Rough figures, taken from calculations and perturbed at random

We ran approximate HSE06 on the Zr(Si)–Cu(i) pair in α-quartz SiO2 (space group No. 154) (remark: the host may rearrange around Zr_Si–Cu_i(-1); the host may rearrange around Cu_i(-1)) and found that its binding energy (positive if they attract) (Zr_Si(0) + Cu_i(-1) → Zr_Si–Cu_i(-1)) is 0.91 eV. When the Al(Si)–N(Si) pair in diamond cubic Si (space group No. 227) is calculated with approximate HSE06, the binding energy (positive if they attract) (between neutral defects) is 2.27 eV. We ran approximate HSE06 on the F(O)–N(O) pair in o-HfO2 (space group No. 29) and found that its binding energy (positive if they attract) (Fermi level at mid-gap) is -0.05 eV. We ran approximate HSE06 on Al on Zr's site next to Hf on Zr's site in monoclinic ZrO2 (space group P21/c) (remark: the host may rearrange around Al_Zr–Hf_Zr(+1); the host may rearrange around Al_Zr(+1)) and found that its binding energy (positive if they attract) (Fermi level at the host's own trapped hole's level) is 0.09 eV.